Compound, Space group, Theory, 550 nm reflectance [%]
Mg4Ni2Sn4PtRh, I41/a, ML-r²SCAN, 47
Sc4CuW3, I4/mmm, ML-r²SCAN, 52
V2RhPt3, Pmm2, ML-r²SCAN, 64
Na3RuRh2Te3, Amm2, ML-r²SCAN, 42
Ca2Hf3Zn2, R3m, ML-r²SCAN, 55
Zr3TaAlInGaC, Fm-3m, ML-r²SCAN, 51
Ti2PdSi6, C2/m, ML-r²SCAN+rVV10, 53
Hf9Sc3Bi4Ru8, Cmcm, ML-r²SCAN, 49